These calculated values have been blurred a little, so none is exact

approximate HSE06 predicts that the nearest-neighbour pair of Bi substituting for Si and an extra Ni atom between lattice sites in silicon has a binding energy (positive if they attract) (Bi_Si(0) + Ni_i(0) → Bi_Si–Ni_i(0)) of 0.18 eV.

approximate HSE06 predicts that a C interstitial paired with interstitial H in diamond has a defect-pair binding energy for C_i(0) + H_i(+1) → C_i–H_i(+1) of 3.64 eV.